| Formula | Space group | Method | Heat of formation [eV/atom] |
|---|---|---|---|
| Y8SiC5 | P-4m2 | ML-DFT (r2SCAN) | -0.41 |
| Cs3YSb2 | Ibam | ML-r2SCAN+rVV10 | -0.84 |
| In32P31I | P63mc | ML-r2SCAN+rVV10 | -0.33 |
| Si26 Ti21 Zr6 | R-3m, rhombohedral | ML-DFT (r2SCAN) | -0.79 |